Estimated by a model fitted to DFT

Q: What does ML-r2SCAN+rVV10 give for P-3m1 HfTe2(0001) on P213 PtAl(111)?
A: The ideal work of separation (W_sep) is 1.3 J m-2.

Task: estimate the ML-r2SCAN+rVV10 result for MgB₂(101̄0) grown on Ru₂Si(100).
Answer: ideal work of separation (W_sep) 6.1 J m-2

Task: estimate the ML-r2SCAN+rVV10 result for LaOS(110) grown on Sm₂O₂S(011̄1).
Answer: ideal work of separation (W_sep) 0.8 J m-2

Q: What does ML-r2SCAN+rVV10 give for C2/m TaSb2(10-1) on Fd-3m LuIr2(111)?
A: The ideal work of separation (W_sep) is 2.3 J m-2.